However they are worded, all statements below give machine-learned estimates of the named method's results, not calculations or measurements. Some random noise has been added.

In the ML-predicted HSE06 description of a defect pair of a Li substitutional on Ga and a Sc interstitial (Li(Ga)–Sc(i)) in zinc-blende gallium(III) phosphide, the binding energy (positive if they attract) (between neutral defects) is 3.4 eV.
For substitutional Ba on the Ga site neighboring substitutional P on the Ga site in GaAs (gallium arsenide), the E_b for neutral pair from neutral constituents (positive means attraction) expected from ML-predicted HSE06 is 1.7 eV.
Entry for the P–Ag complex (P$_{\mathrm{Hf}}$–Ag$_{\mathrm{i}}$) in HfZrO$_{4}$ (Pc, alloy in an ordered configuration): ML-predicted HSE06 binding energy (neutral pair from neutral constituents, > 0 is attractive) = about 2.4 eV.
For a complex of H replacing O and Sb replacing Ga in beta-gallia, the ML-predicted HSE06 binding energy (positive if they attract) (between neutral defects) is 1.4 eV.
This section concerns the Co–C complex (Co_i–C_i) in rutile TiO2, whose binding energy (positive if they attract) (between neutral defects) in ML-predicted HSE06 is about 0.7 eV.
We report the ML-predicted HSE06 pair binding energy (positive means attraction) for neutral defects for a pair made of a B atom occupying a Sn lattice site and a Cl atom occupying an O lattice site (BSn–ClO) in rutile tin dioxide as about 4.3 eV.
Density functional theory with ML-predicted HSE06 puts the binding energy for neutral defects (isolated defects minus complex) for a Fe–vacancy defect pair (Fe_Zr–Va_O) in monoclinic ZrO₂ at 4.2 eV.
Within the ML-predicted HSE06 approximation, the binding energy (positive if they attract) (between neutral defects) for substitutional phosphorus on the oxygen site neighboring vanadium in an interstitial position in wurtzite beryllium monoxide (P63mc) takes the value 6.9 eV.
At the ML-predicted HSE06 level, the binding energy of the complex (neutral pair from neutral constituents, positive means attraction) for a defect pair of a substitutional Br impurity at the As site and a Mo interstitial in CuAu-I ordered In₀.₅Ga₀.₅As (#115, compositionally ordered alloy) is 0.3 eV.
We report the ML-predicted HSE06 binding energy (positive if they attract) (between neutral defects) for Ca on Be's site next to interstitial vanadium in wurtzite BeO (P63mc) as 0.6 eV.
Turning to Sb_{Zr}–Zn_{Zr} in monoclinic ZrO2 (P21/c), the ML-predicted HSE06 binding energy for neutral defects (energy released on pairing) amounts to 4.39 eV.
Q: What is the ML-predicted HSE06 pair binding energy (positive = bound) for neutral defects for a defect pair of Pd at an interstitial site and Cr on the Ga site (Pd_i–Cr_Ga) in gallium arsenide? A: 1.3 eV.
Applied to a complex of a native N interstitial and interstitial Pt in zinc-blende BN, ML-predicted HSE06 gives the E_b (positive means attraction) for neutral pair from neutral constituents as 4.53 eV.
ML-predicted HSE06 binding energy of the complex (neutral defects, positive if bound) for the (Mg_Sr + Cl_O) complex in tetragonal SrTiO3: about 1.8 eV.
The table lists the ML-predicted HSE06 pairwise binding energy for the Ru adatom next to the Si_W substitutional defect in 1L WSe2 (remark: all defects neutral) as 4.0 eV.
For the nearest-neighbour pair of a single As atom replacing S and Pt occupying one Mo site in 1L MoS2, ML-predicted HSE06 gives the neutral binding energy (referenced to the two isolated neutral defects, positive if pairing is favoured) as 1.3 eV.
The ML-predicted HSE06 number for the association energy (neutral defects, > 0 is attractive) of N on Te's site next to Si on Te's site in zinc-blende CdTe (F-43m) is 0.15 eV.
